Neural-network predictions for materials that may not exist (not simulated directly):

compound	theory	remark	φ_Bn [eV]
WIr on H-terminated diamond(001)	ML-r2SCAN with HSE06 band edges	this method failed a lab check	4.8